Ba3Al3TaSi2O14 [P321], neutral Ba vacancy (VBa), Ba-rich; ML-r2SCAN meta-GGA; defect formation enthalpy ΔHf 11.18 eV
La6IrGa2 [I4/mcm], neutral Ga vacancy, Ga-rich; ML-r2SCAN meta-GGA; defect formation enthalpy ΔHf 1.75 eV
CuGa3P2Se2 [Fmm2], neutral Se vacancy (VSe), Se-rich; ML-r²SCAN+rVV10; defect formation enthalpy ΔHf 2.91 eV
Zr4GaPbC2 [P-6m2], neutral Pb vacancy, Pb-rich; ML-r2SCAN meta-GGA; defect formation enthalpy ΔHf 2.09 eV
InGa3As4 [P-43m], neutral Ga vacancy (VGa), Ga-rich; ML-r²SCAN+rVV10; defect formation enthalpy ΔHf 3.58 eV
CsHgSbTe3 [Cmc2_1], neutral Cs vacancy (VCs), Cs-rich; ML-r²SCAN+rVV10; defect formation enthalpy ΔHf 3.18 eV
Zr5ZnGa3 [P6_3/mcm], neutral Zn vacancy (VZn), Zn-rich; ML-r2SCAN meta-GGA; defect formation enthalpy ΔHf 1.47 eV
Ta2IrC [R-3m], neutral Ir vacancy (VIr), Ir-rich; ML-r2SCAN meta-GGA; defect formation enthalpy ΔHf 2.08 eV